ML estimates for materials that may not exist (not calculations):

- largely disordered Ba3Al on amorphous Al2O3: ML-r2SCAN meta-GGA (remark: a learned potential made the glass; this method failed a lab check) effective workfunction Φ_eff 3.13 eV
- film of crystalline Zr3HfN4 on Al2O3: ML-r2SCAN meta-GGA (remark: a learned potential made the glass; this method failed a lab check) effective workfunction Φ_eff 4.02 eV
- film of crystalline Hf3ZrC4 on SiO2: ML-r2SCAN meta-GGA (remark: a learned potential made the glass; this method failed a lab check) effective workfunction Φ_eff 4.38 eV
- film of crystalline NbAlN2 on ZrO2, with 7 O/nm² at the interface: ML-r2SCAN meta-GGA (remark: a learned potential made the glass; this method failed a lab check) effective workfunction Φ_eff 4.42 eV
- film of largely disordered ScTc on Al2O3, with 4.5 O/nm² at the interface: ML-r2SCAN meta-GGA (remark: a learned potential made the glass; this method failed a lab check) effective workfunction Φ_eff 3.41 eV
- film of crystalline ZnNb on HfSiO4: ML-r2SCAN meta-GGA (remark: a learned potential made the glass; this method failed a lab check) effective workfunction Φ_eff 4.09 eV
- film of Ni3Tc on HfO2: ML-r2SCAN meta-GGA (remark: a learned potential made the glass; this method failed a lab check) effective workfunction Φ_eff 4.31 eV
- largely disordered AgPb on amorphous HfO2 with 2 O/nm² between them: ML-r2SCAN meta-GGA (remark: a learned potential made the glass; this method failed a lab check) effective workfunction Φ_eff 4.65 eV
- film of Ni3Sb on HfO2: ML-r2SCAN meta-GGA (remark: a learned potential made the glass; this method failed a lab check) effective workfunction Φ_eff 4.32 eV
- film of crystalline V3Ta on ZrO2: ML-r2SCAN meta-GGA (remark: a learned potential made the glass; this method failed a lab check) effective workfunction Φ_eff 3.65 eV
- film of Zn3Hf on ZrO2: ML-r2SCAN meta-GGA (remark: a learned potential made the glass; this method failed a lab check) effective workfunction Φ_eff 3.81 eV
- film of crystalline Mo3WN4 on ZrO2: ML-r2SCAN meta-GGA (remark: a learned potential made the glass; this method failed a lab check) effective workfunction Φ_eff 3.99 eV